junction between Na0.5K0.5TaO3 and Ca0.5Ba0.5TiO3, coherently strained to (001)-oriented LaInO3 by an ML model of a dielectric-dependent hybrid with spin–orbit coupling (remark: this method failed a lab check) => valence band offset (K0.5Na0.5TaO3 relative to Ba0.5Ca0.5TiO3) -0.2 eV
junction between Zn0.25Cd0.3125Mg0.4375S and GaP0.1875As0.8125, coherently strained to (001)-oriented GaAs by ML-HSE06 with spin–orbit coupling (remark: this method failed a lab check) => conduction band offset (GaAs0.8125P0.1875 relative to Zn0.25Cd0.3125Mg0.4375S) 0.1 eV